Rough figures, taken from calculations and perturbed at random.

Modelling the cubic Laves phase HfMo₂ (111)/hexagonal BeO (0001)A interface (remark: this method failed a lab check: a barrier's change between two metals on one substrate) with approximate r2SCAN+rVV10 with HSE06 band edges, one finds that the Schottky barrier Φp is about 4.5 eV.
For the Schottky barrier Φp of the cubic TiRu (110)/antiperovskite Sr₃BiN (110) interface (remark: this method failed a lab check: a barrier's change between two metals on one substrate), approximate r2SCAN+rVV10 with HSE06 band edges yields about -0.77 eV.
For a system consisting of the cubic RuAl (111)/hexagonal MoS₂ (0001) interface (remark: this method failed a lab check: a barrier's change between two metals on one substrate), the approximate r2SCAN+rVV10 with HSE06 band edges Schottky barrier Φp is 0.85 eV.
Method: approximate r2SCAN+rVV10 with HSE06 band edges; property: Schottky barrier Φp; structure: the α-Ta (110)/orthorhombic MgB₇ (010) interface (remark: this method failed a lab check: a barrier's change between two metals on one substrate); value: about 1.18 eV.
Entry for the tetragonal WSi₂ (001)/hexagonal InGaO₃ (10-12) interface (remark: this method failed a lab check: a barrier's change between two metals on one substrate): approximate r2SCAN+rVV10 with HSE06 band edges Schottky barrier Φp = 3.6 eV.
For 4H-SiC with an amorphous Si₀.₆Nb₀.₄O₂.₂ overlayer (remark: a learned potential made the glass), approximate r2SCAN with hybrid band edges gives the hole barrier height as about 3.4 eV.
For the tetragonal YSi₂ (001)/monoclinic As₂Te₃ (100) interface (remark: this method failed a lab check: a barrier's change between two metals on one substrate), approximate r2SCAN+rVV10 with HSE06 band edges gives the Schottky barrier Φp as 0.4 eV.
Entry for the NiSi₂–GaN (0001) interface (remark: this method failed its lab check): approximate r2SCAN with HSE06 band edges Schottky barrier Φp = about 2.86 eV.
